| formula | symmetry | case | theory | surface energy per unit area [J/m^2] |
|---|---|---|---|---|
| Ba7La5Zn15Ge7Rh7 (101) surface | P4/mmm, #123 | - | ML-r²SCAN | 0.87 |
| Ir6SiNb2 | P-31m | (11-20) surface | ML-r²SCAN | 2.53 |
| Sr3Bi4H6O9 (211) surface | P4/nmm, #129 | - | ML-r²SCAN | 0.40 |
| W4Cr2Ge5 (100) surface | Ibam, #72 | - | ML-r²SCAN | 1.48 |
| Nb5FeB2 (101) surface | I4/mcm, #140 | - | ML-r²SCAN | 2.84 |
| Ag4In5Ga2 (001) surface | P-1, #2 | - | ML-r²SCAN | 0.53 |
| MgZn6Bi2Pb3O2 (111) surface | Pbam, #55 | - | ML-r²SCAN | 0.37 |
| BAlCl6 | C2 | (001) surface | ML-r2SCAN+rVV10 | 0.09 |